Machine-learning estimates, not calculations

Within ML-estimated r2SCAN+rVV10, Ca(001) on a MoB₂(10−14) (rhombohedral MoB₂ type) substrate (remark: this method has passed no lab check, and failed one on pairs that react) is found to have an interfacial cleavage energy of 2.33 J m⁻².
LaMg(110) deposited on TaSe₃(001) was studied in ML-estimated r2SCAN+rVV10, where its work of separation (WoS) equals 2.02 J m⁻².
Within ML-estimated r2SCAN+rVV10, YbPd(111) deposited on ScSi(001) is found to have a work of separation (WoS) of 2.59 J m⁻².
Within ML-estimated r2SCAN+rVV10, LaCd(100) deposited on Ge(110) (remark: this method failed a lab check: work of separation) is found to have a work of separation (WoS) of 2.73 J m⁻².
Within ML-estimated r2SCAN+rVV10, Nb₂B₃(010) deposited on Pt(100) is found to have a work of separation (WoS) of 5.5 J m⁻².
RbLuS₂(0001) deposited on RbHoSe₂(10-14) was studied in ML-estimated r2SCAN+rVV10, where its work of separation (WoS) equals 0.29 J m⁻².
Within ML-estimated r2SCAN+rVV10, Ca₄As₂O(001) deposited on NaCl(100) is found to have a work of separation (WoS) of 0.36 J m⁻².
Within ML-estimated r2SCAN+rVV10, Pt₃Te₄(0001) deposited on YGa₂(10-11) is found to have a work of separation (WoS) of 1.01 J m⁻².
hexagonal NbN(10-10) deposited on Ir(100) was studied in ML-estimated r2SCAN+rVV10, where its work of separation (WoS) equals 3.16 J m⁻².
MgMoN₂(0001) deposited on CaMoO₄(112) was studied in ML-estimated r2SCAN+rVV10, where its work of separation (WoS) equals 1.5 J m⁻².
Within ML-estimated r2SCAN+rVV10, Bi(0001) on a N-ended Ti₃AlN(001) (antiperovskite type) substrate (remark: this method has passed no lab check, and failed one on pairs that react) is found to have an interfacial cleavage energy of 1.45 J m⁻².
Cd(0001) on a NaCl(001) (rock salt type) substrate was studied in ML-estimated r2SCAN+rVV10 (remark: this method failed a lab check: a work of adhesion's change between two substrates), where its interfacial cleavage energy equals 0.29 J m⁻².
Zr₅Al₃C(10-10) deposited on BAs(110) was studied in ML-estimated r2SCAN+rVV10 (remark: this method failed a lab check: work of separation), where its work of separation (WoS) equals 3.11 J m⁻².
Within ML-estimated r2SCAN+rVV10, Ta(110) deposited on SrAgP(10-10) (remark: this method failed a lab check: work of separation) is found to have a work of separation (WoS) of 2.28 J m⁻².
Within ML-estimated r2SCAN+rVV10, NbB₂(10-11) deposited on SnS₂(0001) (remark: this method failed a lab check: work of separation) is found to have a work of separation (WoS) of 0.92 J m⁻².
Within ML-estimated r2SCAN+rVV10, P6/mmm La10Si8O3(10-10) on Pm-3m TbHg(111) is found to have a work of separation (WoS) of 1.99 J m⁻².
Within ML-estimated r2SCAN+rVV10, P4/mmm CuAu(001) on Fddd Sc2Te3(001) (remark: this method failed a lab check: work of separation) is found to have a work of separation (WoS) of 1.48 J m⁻².
Within ML-estimated r2SCAN+rVV10, Fm-3m BaO(100) on F-43m LuNiSb(100) is found to have a work of separation (WoS) of 1.19 J m⁻².
TaN(11-20) (P-6m2) deposited on VNi₃(001) was studied in ML-estimated r2SCAN+rVV10, where its work of separation (WoS) equals 4.39 J m⁻².
Ni₃Si(110) deposited on Hf₂Ge(211) was studied in ML-estimated r2SCAN+rVV10, where its work of separation (WoS) equals 4.36 J m⁻².
Within ML-estimated r2SCAN+rVV10, HfB₁₂(110) deposited on HfMo₂(100) is found to have a work of separation (WoS) of 5.59 J m⁻².
Within ML-estimated r2SCAN+rVV10, Be(0001) deposited on K₂PdCl₆(111) (remark: this method failed a lab check: work of separation) is found to have a work of separation (WoS) of 0.72 J m⁻².
Within ML-estimated r2SCAN+rVV10, Be(0001) on a HfO₂(001) (baddeleyite structure) substrate (remark: this method failed a lab check: a work of adhesion's change between two substrates) is found to have an interfacial cleavage energy of 1.31 J m⁻².
NbAs₂(20-1) deposited on V(110) was studied in ML-estimated r2SCAN+rVV10, where its work of separation (WoS) equals 3.87 J m⁻².
Bi₄Te₃(10-11) deposited on XeF₂(101) was studied in ML-estimated r2SCAN+rVV10, where its work of separation (WoS) equals 0.91 J m⁻².
Tc(10-10) deposited on MgV₂O₆(001) was studied in ML-estimated r2SCAN+rVV10 (remark: this method failed a lab check: work of separation), where its work of separation (WoS) equals 1.7 J m⁻².
HfB₂(0001) deposited on TaNi₂(001) was studied in ML-estimated r2SCAN+rVV10, where its work of separation (WoS) equals 5.47 J m⁻².
VB₂(10-12) deposited on MgGeO₃(110) was studied in ML-estimated r2SCAN+rVV10 (remark: this method failed a lab check: work of separation), where its work of separation (WoS) equals 1.49 J m⁻².
Within ML-estimated r2SCAN+rVV10, In(110) deposited on Ga₄GeO₈(001) (remark: this method failed a lab check: work of separation) is found to have a work of separation (WoS) of 0.94 J m⁻².
Within ML-estimated r2SCAN+rVV10, Fm-3m ScS(100) on Fm-3m VN(100) is found to have a work of separation (WoS) of 1.25 J m⁻².
Within ML-estimated r2SCAN+rVV10, MoN(10-10) deposited on MgI₂(01-11) (remark: this method failed a lab check: work of separation) is found to have a work of separation (WoS) of 0.75 J m⁻².
FeRh(100) deposited on 6H SiC(10-10) was studied in ML-estimated r2SCAN+rVV10 (remark: this method failed a lab check: work of separation), where its work of separation (WoS) equals 4.61 J m⁻².